Estimated by a model fitted to DFT

cubic BAs, F-I pair (F_i–I_As); surrogate HSE06; association energy (positive if bound) for I_As^+2 + F_i^-1 → (I_As-F_i)^+1: 1.31 eV
rhombohedral perovskite AlLaO3, Mg-C pair (Mg_Al–C_O); ML-HSE06; association energy (positive if bound) for C_O^-1 + Mg_Al^-1 → (C_O-Mg_Al)^-2: -0.33 eV
4H-SiC (P63mc), B on Si's site next to Co on Si's site; ML-predicted HSE06; association energy (positive if bound) for B_Si^-1 + Co_Si^+1 → (B_Si-Co_Si)^0: 0.65 eV
wurtzite AlN (#186), Ti-P pair (Ti_Al–P_N); ML-predicted HSE06; association energy (positive if bound) for P_N^+2 + Ti_Al^+1 → (P_N-Ti_Al)^+3: -0.77 eV
monoclinic HfO2 (#14), Fe-Nb pair (Fe_i–Nb_Hf); ML-estimated HSE06; association energy (positive if bound) for Fermi energy at mid-gap: -0.13 eV
argutite (GeO2), Sb-Cu pair (Sb_Ge–Cu_Ge); ML-HSE06; association energy (positive if bound) for Cu_Ge^-2 + Sb_Ge^+1 → (Cu_Ge-Sb_Ge)^-1: 1.03 eV
hexagonal GaN, Fe-Mn pair (Fe_i–Mn_Ga); ML-estimated HSE06; association energy (positive if bound) for Mn_Ga^+1 + Fe_i^+1 → (Mn_Ga-Fe_i)^+2: 0.92 eV
hafnon (HfSiO4), N-P pair (N_i–P_O); ML-predicted HSE06; association energy (positive if bound) for Fermi energy at the conduction band edge: -0.55 eV
β-Ga2O3 (#12), Li-Zr pair (Li_i–Zr_Ga); ML-estimated HSE06; association energy (positive if bound) for Zr_Ga^+1 + Li_i^+1 → (Zr_Ga-Li_i)^+2: -0.39 eV
B4 ZnO, Mn-Mn pair (Mn_i–Mn_i); surrogate HSE06; association energy (positive if bound) for Mn_i^+1 + Mn_i^+1 → (Mn_i-Mn_i)^+2: 0.6 eV
α-quartz SiO2, P-Ge pair (P_Si–Ge_Si); ML-estimated HSE06; association energy (positive if bound) for neutral pair from neutral constituents: 0.66 eV
MgO (#225), Te-Al pair (Te_O–Al_Mg); ML-predicted HSE06; association energy (positive if bound) for Al_Mg^+1 + Te_O^0 → (Al_Mg-Te_O)^+1: 0.44 eV
Ge-I, Ga-Be pair (Ga_Ge–Be_Ge); ML-HSE06; association energy (positive if bound) for neutral pair from neutral constituents: -0.23 eV
C (#227), N-P pair (N_i–P_C); surrogate HSE06; association energy (positive if bound) for neutral pair from neutral constituents: 3.33 eV
2H-WS2, Ti-Ca pair (Ti_W–Ca_W); ML-predicted HSE06; association energy (positive if bound) for Ca_W^-1 + Ti_W^-1 → (Ca_W-Ti_W)^-2: 0.28 eV
zinc-blende Si0.5Ge0.5, vacancy-Ru pair (V_Si–Ru_Si), compositionally ordered alloy; ML-estimated HSE06; association energy (positive if bound) for Ru_Si^-1 + V_Si^-2 → (Ru_Si-V_Si)^-3: 0.58 eV
hexagonal La2O3 (#164), F-Cu pair (F_i–Cu_i); ML-predicted HSE06; association energy (positive if bound) for Cu_i^+2 + F_i^-1 → (Cu_i-F_i)^+1: 0.6 eV
ZnGaInO4 (#10), Ca-Ag pair (Ca_Ga–Ag_In), compositionally ordered alloy; surrogate HSE06; association energy (positive if bound) for Ag_In^-2 + Ca_Ga^-1 → (Ag_In-Ca_Ga)^-3: -0.57 eV
cubic CaF2, Mn-C pair (Mn_Ca–C_Ca); ML-estimated HSE06; association energy (positive if bound) for C_Ca^-4 + Mn_Ca^-1 → (C_Ca-Mn_Ca)^-5: 0.66 eV
diamond cubic Si (#227), Mn-Lu pair (Mn_i–Lu_Si); surrogate HSE06; association energy (positive if bound) for Lu_Si^0 + Mn_i^+2 → (Lu_Si-Mn_i)^+2: 1.02 eV
α-Al2O3 (R-3c), Fe on Al's site next to Ta on Al's site; ML-HSE06; association energy (positive if bound) for Fe_Al^-1 + Ta_Al^0 → (Fe_Al-Ta_Al)^-1: 0.83 eV
cubic CeO2, vacancy-Hf pair (V_O–Hf_Ce); ML-HSE06; association energy (positive if bound) for Hf_Ce^0 + V_O^+2 → (Hf_Ce-V_O)^+2: 0.43 eV
zinc-blende GaAs (#216), Ni-Co pair (Ni_i–Co_i); surrogate HSE06; association energy (positive if bound) for neutral pair from neutral constituents: 0.16 eV
bixbyite In2O3 (#206), Se-Ga pair (Se_O–Ga_In); estimated HSE06; association energy (positive if bound) for Fermi level at the host's own trapped hole's level: 0.87 eV
rutile TiO2 (P42/mnm), Al on Ti's site next to P on O's site; ML-estimated HSE06; association energy (positive if bound) for neutral pair from neutral constituents: 2.33 eV
baddeleyite (ZrO2), Li-Se pair (Li_i–Se_O); estimated HSE06; association energy (positive if bound) for Se_O^0 + Li_i^+1 → (Se_O-Li_i)^+1: 0.21 eV
2H-WSe2, P-Hf pair (P_Se–Hf_W); surrogate HSE06; association energy (positive if bound) for neutral pair from neutral constituents: 0.27 eV
HfZrO4 (Pc), Ga on Hf's site next to La on Zr's site, an ordered alloy; ML-estimated HSE06; association energy (positive if bound) for Fermi energy at mid-gap: 0.15 eV
cubic Sc2O3 (Ia-3), interstitial Cu next to interstitial Fe; ML-HSE06; association energy (positive if bound) for Cu_i^+1 + Fe_i^0 → (Cu_i-Fe_i)^+1: 0.51 eV
CuAu-I ordered InGaAs2 (P-4m2), Ca on In's site next to interstitial F, an ordered alloy; ML-HSE06; association energy (positive if bound) for Fermi energy at mid-gap: 0.31 eV
c-BN, N-I pair (N_i–I_N); ML-estimated HSE06; association energy (positive if bound) for Fermi energy at the conduction band edge: 1.66 eV